Throughout this document, values are a machine-learned model's estimates of what the named functional would produce, not calculations or measurements. Some random noise has been added.

Modelling a Sc–Ru defect pair (Sc_Al–Ru_Al) in wurtzite AlN with surrogate HSE, one finds that the binding energy (positive if they attract) (between neutral defects) is about 0.3 eV.
For Co(0001) on zircon-structured ZrSiO4(100) with boron at a coverage of 0.67 ML trapped beneath the film (remark: this method failed a lab check: a work of adhesion's change between two substrates), surrogate r²SCAN+rVV10 gives the separation energy per unit area (after relaxation, impurity kept on the side that minimizes the energy) as about 1.30 J/m².
For F on Si's site next to Fe on Si's site in diamond cubic Si (Fd-3m), surrogate HSE gives the complex binding energy (positive if bound) for neutral pair from neutral constituents as 2.0 eV.
Our surrogate HSE estimate of the trap binding energy (last interstitial only, all species neutral, positive if trapped) for the Ru_i defect trapped by a vacancy decorated with three Mg on adjacent substitutional sites in diamond cubic Si is about 2.2 eV.
Q: What is the surrogate r²SCAN+rVV10 interfacial work of separation (both surfaces relaxed, impurity retained by the one that binds it more strongly) for an interface holding a sheet density of 3.4e14 sulfur atoms per cm² between Cd(0001) and B-terminated aluminium diboride-structured NbB2(0001) (remark: this method has passed no lab check, and failed one on pairs that react)? A: 1.21 J/m².
This section concerns the chromium interstitial where La0.6Al0.4O1.5 meets Ge(001) (remark: an idealized interface; a learned potential made the glass), whose segregation energy (negative when the best interface site is more stable than a site inside the semiconductor) in surrogate r²SCAN is about -2.29 eV.
If you need the work of separation (relaxed, with the impurity staying on whichever surface gives the lower energy) for the Ni(111)/Al2O3(11-20) (corundum type) interface after the addition of hydrogen at a dose of 8.4e14 cm^-2 (remark: not checked against measurements), surrogate r²SCAN gives about 0.5 J/m².
